Output of a DFT surrogate for real and hypothetical materials:

[ML-r2SCAN+rVV10 with HSE06 band edges] hexagonal MoTe2(0001)/stannite-type Cu2CdSnTe4(001): valence band offset ΔEv (positive if lower in the substrate) = -0.54 eV